Properties predicted by machine learning (not first-principles results)

ML-r2SCAN run on tetragonal Y2ZrAs (I4/mmm, no. 139) finished: interband part of Im ε(ω) at a photon energy of 2 eV = 15.1
ML-r2SCAN run on Zr4VGaCu3W5 (P4/mmm) finished: interband part of Im ε(ω) at a photon energy of 2 eV = 25.1
ML-r²SCAN+rVV10 run on rhombohedral Y2SiSe (R-3m, no. 166) finished: interband part of Im ε(ω) at a photon energy of 2 eV = 9.7
ML-r2SCAN run on Hf5WRu4 (C2) finished: interband part of Im ε(ω) at a photon energy of 2 eV = 24.5
ML-r2SCAN run on rhombohedral SrLa2Ag2Hf7 (R-3m, no. 166) finished: interband part of Im ε(ω) at a photon energy of 2 eV = 21.6
ML-r2SCAN run on tetragonal Mn4Ni5Au (P4/mmm, no. 123) finished: interband part of Im ε(ω) at a photon energy of 2 eV = 17.3
ML-r2SCAN run on tetragonal Y5Pd2In (I4/mcm, no. 140) finished: interband part of Im ε(ω) at a photon energy of 2 eV = 13.6
ML-r2SCAN run on tetragonal HfFe4Bi3 (P4/mmm, no. 123) finished: interband part of Im ε(ω) at a photon energy of 2 eV = 20.6
ML-r2SCAN run on tetragonal SrRu2Zn2C (P4/mmm, no. 123) finished: interband part of Im ε(ω) at a photon energy of 2 eV = 14.0
ML-r2SCAN run on monoclinic Zr6NbRh2 (C2/m, no. 12) finished: interband part of Im ε(ω) at a photon energy of 2 eV = 25.6
ML-r2SCAN run on tetragonal Sc3Si2 (P4/mbm, no. 127) finished: interband part of Im ε(ω) at a photon energy of 2 eV = 16.3
ML-r2SCAN run on Sc4Al2CN (P-3m1) finished: interband part of Im ε(ω) at a photon energy of 2 eV = 13.3